Compound & Space group & System & Functional & Remark & (0/1-) defect level above the top of the valence band [eV] \\
\hline
BaRaP4Pb2O16 & P-1 & Bi replacing O & ML-r²SCAN with HSE06 band edges & further charges may be stable & 2.95 \\
copper antimony diselenide & Pnma & Ge replacing Sb & ML-r²SCAN+rVV10 with HSE06 band edges & further charges may be stable & 0.01 \\